Machine-learning estimates, not calculations

Q: What does ML-estimated r2SCAN+rVV10 give for Bi4Se3(0001) covered by Sr(0001)?
A: The work of separation is 1.61 J/m².